{"compound": "BiRa2CuSe", "space_group": "P63/mmc, no. 194", "system": "neutral missing selenium atom (V_{Se}), Se-rich chemical potentials", "method": "ML-DFT-r2SCAN", "ΔEf [eV]": 4.96}
{"compound": "HfCu2K2Te4", "space_group": "P42/mcm, no. 132", "system": "neutral missing hafnium atom (V_{Hf}), Hf-rich chemical potentials", "method": "ML-r²SCAN+rVV10", "ΔEf [eV]": 4.21}
{"compound": "Zn2IrAu", "space_group": "Cmcm, no. 63", "system": "neutral missing gold atom (V_{Au}), Au-rich chemical potentials", "method": "ML-DFT-r2SCAN", "ΔEf [eV]": 0.76}
{"compound": "Nb2Cu2O7", "space_group": "C2/c, no. 15", "system": "neutral missing oxygen atom (V_{O}), O-rich chemical potentials", "method": "ML-DFT-r2SCAN", "ΔEf [eV]": 3.03}
{"compound": "TiSnS3", "space_group": "Pnma", "system": "neutral S vacancy, S-rich", "method": "ML-DFT-r2SCAN", "ΔEf [eV]": 1.94}
{"compound": "In2ScBiO6", "space_group": "R3, no. 146", "system": "neutral missing oxygen atom (V_{O}), O-rich chemical potentials", "method": "ML-DFT-r2SCAN", "ΔEf [eV]": 4.22}
{"compound": "GeNF7", "space_group": "P21, no. 4", "system": "neutral missing fluorine atom (V_{F}), F-rich chemical potentials", "method": "ML-r²SCAN+rVV10", "ΔEf [eV]": 2.72}
{"compound": "SnAg2RaS4", "space_group": "P3121, no. 152", "system": "neutral missing sulfur atom (V_{S}), S-rich chemical potentials", "method": "ML-DFT-r2SCAN", "ΔEf [eV]": 1.59}
{"compound": "HfZrTiN4", "space_group": "R-3m", "system": "neutral N vacancy, N-rich", "method": "ML-DFT-r2SCAN", "ΔEf [eV]": 1.82}
{"compound": "PdTcCuTh2S2N", "space_group": "R-3m, no. 166", "system": "neutral missing thorium atom (V_{Th}), Th-rich chemical potentials", "method": "ML-DFT-r2SCAN", "ΔEf [eV]": 5.25}
{"compound": "AcN", "space_group": "Fm-3m", "system": "neutral N vacancy, N-rich", "method": "ML-DFT-r2SCAN", "ΔEf [eV]": 2.11}
{"compound": "NpLi2K2S4", "space_group": "C2/m, no. 12", "system": "neutral missing lithium atom (V_{Li}), Li-rich chemical potentials", "method": "ML-DFT-r2SCAN", "ΔEf [eV]": 3.19}
{"compound": "Al5Zn3", "space_group": "P-4n2, no. 118", "system": "neutral missing zinc atom (V_{Zn}), Zn-rich chemical potentials", "method": "ML-DFT-r2SCAN", "ΔEf [eV]": 0.32}
{"compound": "NiSc2SiC", "space_group": "P4/mmm, no. 123", "system": "neutral missing nickel atom (V_{Ni}), Ni-rich chemical potentials", "method": "ML-DFT-r2SCAN", "ΔEf [eV]": 1.98}
{"compound": "Mg2Ba2As2S", "space_group": "R-3m, no. 166", "system": "neutral missing sulfur atom (V_{S}), S-rich chemical potentials", "method": "ML-r²SCAN+rVV10", "ΔEf [eV]": 5.29}
{"compound": "TiSn2O6", "space_group": "C2/c", "system": "neutral O vacancy, O-rich", "method": "ML-DFT-r2SCAN", "ΔEf [eV]": 3.14}
{"compound": "NbTiNa3O6", "space_group": "I-4, no. 82", "system": "neutral missing niobium atom (V_{Nb}), Nb-rich chemical potentials", "method": "ML-DFT-r2SCAN", "ΔEf [eV]": 15.01}
{"compound": "MgHfB2O6", "space_group": "R-3, no. 148", "system": "neutral missing oxygen atom (V_{O}), O-rich chemical potentials", "method": "ML-DFT-r2SCAN", "ΔEf [eV]": 6.97}
{"compound": "RhScN", "space_group": "Pnma, no. 62", "system": "neutral missing scandium atom (V_{Sc}), Sc-rich chemical potentials", "method": "ML-DFT-r2SCAN", "ΔEf [eV]": 5.32}
{"compound": "PbZn3Nd", "space_group": "I4mm, no. 107", "system": "neutral missing neodymium atom (V_{Nd}), Nd-rich chemical potentials", "method": "ML-DFT-r2SCAN", "ΔEf [eV]": 3.22}
{"compound": "NiCuSe2", "space_group": "I-42d, no. 122", "system": "neutral missing copper atom (V_{Cu}), Cu-rich chemical potentials", "method": "ML-r²SCAN+rVV10", "ΔEf [eV]": 1.10}
{"compound": "CrF4", "space_group": "C2/c", "system": "neutral Cr vacancy, Cr-rich", "method": "ML-r²SCAN+U", "ΔEf [eV]": 13.33}
{"compound": "Ce2Cs2Te5", "space_group": "Cmce, no. 64", "system": "neutral missing tellurium atom (V_{Te}), Te-rich chemical potentials", "method": "ML-r²SCAN+rVV10", "ΔEf [eV]": 1.39}
{"compound": "Sr2YZn7Ag2Au8", "space_group": "P63mc", "system": "neutral Y vacancy, Y-rich", "method": "ML-DFT-r2SCAN", "ΔEf [eV]": 3.36}
{"compound": "V4La3SrO16", "space_group": "P-4m2, no. 115", "system": "neutral missing oxygen atom (Va_{O}), O-rich chemical potentials", "method": "ML-DFT-r2SCAN", "ΔEf [eV]": -0.15}
{"compound": "B5O3N3", "space_group": "P-62m", "system": "neutral O vacancy, O-rich", "method": "ML-DFT-r2SCAN", "ΔEf [eV]": 6.74}
{"compound": "Hg2Er3Li", "space_group": "Cmmm, no. 65", "system": "neutral missing erbium atom (V_{Er}), Er-rich chemical potentials", "method": "ML-DFT-r2SCAN", "ΔEf [eV]": 1.48}
{"compound": "Th7Mn24Fe3Sn15", "space_group": "P63mc", "system": "neutral Fe vacancy, Fe-rich", "method": "ML-DFT-r2SCAN", "ΔEf [eV]": 0.44}
{"compound": "ThW2O8", "space_group": "P213", "system": "neutral O vacancy, O-rich", "method": "ML-DFT-r2SCAN", "ΔEf [eV]": 5.13}
{"compound": "CrSi", "space_group": "Pm-3m, no. 221", "system": "neutral missing chromium atom (V_{Cr}), Cr-rich chemical potentials", "method": "ML-DFT-r2SCAN", "ΔEf [eV]": 0.15}
{"compound": "HfInAuO5", "space_group": "P21/c, no. 14", "system": "neutral missing oxygen atom (V_{O}), O-rich chemical potentials", "method": "ML-DFT-r2SCAN", "ΔEf [eV]": 2.39}
{"compound": "GaZn6AgTe8", "space_group": "P-42m, no. 111", "system": "neutral missing silver atom (V_{Ag}), Ag-rich chemical potentials", "method": "ML-r²SCAN+rVV10", "ΔEf [eV]": 0.45}